Machine-learning estimates, not calculations

crystal & method & remark & result \\
\hline
cubic Mo$_3$Al$_2$C (100)/cubic TiRe (100) interface & ML-r2SCAN+rVV10 & - & work per unit area to separate the interface into two free surfaces 6.8 J m⁻² \\
tetragonal NbTe$_4$ (110)/rhombohedral Ca$_2$AsI (10$\bar{1}$4) interface & ML-r2SCAN+rVV10 & this method failed a lab check: work of separation & work per unit area to separate the interface into two free surfaces 0.5 J m⁻² \\
cubic Ir (111)/tetragonal Ta$_4$N$_5$ (100) interface & ML-r2SCAN+rVV10 & - & work per unit area to separate the interface into two free surfaces 3.8 J m⁻² \\
Pm-3m LaPd3(110) on Fddd Sc2S3(001) & ML-r2SCAN+rVV10 & this method failed a lab check: work of separation & work per unit area to separate the interface into two free surfaces 1.7 J m⁻² \\
β-silicon nitride-type Si$_3$N$_4$ (10$\bar{1}$0) covered by Pb (001) & ML-r2SCAN+rVV10 & this method failed its lab check & reversible work per unit area to separate the interface into two free surfaces 0.6 J m⁻² \\
Mg(0001) on Bi2O3(010) (bismite structure) & ML-r2SCAN+rVV10 & this method failed a lab check: a work of adhesion's change between two substrates & reversible work per unit area to separate the interface into two free surfaces 0.7 J m⁻² \\
tetragonal Pd$_4$Se (110)/trigonal Sb$_2$Te (0001) interface & ML-r2SCAN+rVV10 & - & work per unit area to separate the interface into two free surfaces 2.1 J m⁻² \\
cubic ScS (100)/cubic Al (100) interface & ML-r2SCAN+rVV10 & - & work per unit area to separate the interface into two free surfaces 1.1 J m⁻² \\